About these data: all values are estimated by a machine-learned model of the named method and are neither calculated nor measured. Some random noise has been added.

Evaluating the total cluster binding energy for the vacancy-centred Sb4V cluster in Ge (remark: all defects neutral) with ML-predicted hybrid DFT (HSE06) gives 5.9 eV.
The short answer is that the ML-predicted hybrid DFT (HSE06) complex binding energy (neutral pair from neutral constituents, energy released on pairing) for Ge on Si's site next to S on Si's site in diamond cubic Si (Fd-3m) is 0.37 eV.
Method: ML-predicted hybrid DFT (HSE06); property: capture energy (drop in energy on adding one neutral interstitial to the neutral cluster); structure: an interstitial hydrogen atom bound to the AlV cluster in Si; value: 2.32 eV.
For the interstitial-to-cluster binding energy of one oxygen atom in an interstitial position held at a single BV defect in Si (remark: all defects neutral), ML-predicted hybrid DFT (HSE06) yields about 2.5 eV.
ML-predicted hybrid DFT (HSE06) | a defect pair of boron at a substitutional site and bismuth at a substitutional site (B_Ge–Bi_Ge) in diamond-cubic Ge (Fd-3m) | binding energy (positive if they attract) (between neutral defects) | about 1.3 eV
The ML-predicted hybrid DFT (HSE06) result for the sequential binding energy (energy with which the preformed neutral cluster holds one further neutral interstitial) of the manganese interstitial bound to a complex of one vacancy and four In on adjoining lattice sites in diamond cubic Si (Fd-3m, #227) is about 1.9 eV.
With exchange and correlation described by ML-predicted hybrid DFT (HSE06), the interstitial trapping energy (energy before capture minus energy after, neutral charge states throughout) for the boron interstitial bound to the Al4V cluster in diamond-cubic germanium (Fd-3m) is 4.3 eV.
The ML-predicted hybrid DFT (HSE06) data give the binding energy of the complex (positive = bound) for neutral pair from neutral constituents for a Nb–W defect pair (Nbᵢ–W_{Ge}) in zinc-blende Si₀.₅Ge₀.₅ (F-43m, ordered arrangement of the alloy atoms) as 2.2 eV.
The value we adopt for the ML-predicted hybrid DFT (HSE06) binding energy (positive if they attract) (between neutral defects) of Ag on Si's site next to Ga on Ge's site in zinc-blende SiGe (F-43m, an ordered alloy) is 0.5 eV.
